# Learned estimates of DFT results for possibly hypothetical materials

When the nickel(001)/Ta-terminated tantalum diboride (0001) interface is calculated with ML-r²SCAN+rVV10 (remark: this method failed a lab check), the work of separation is 5.77 J/m².

We ran ML-r²SCAN+rVV10 on Rb3LiBr4 (Pmmn) and found that its formation energy is -1.90 eV per atom.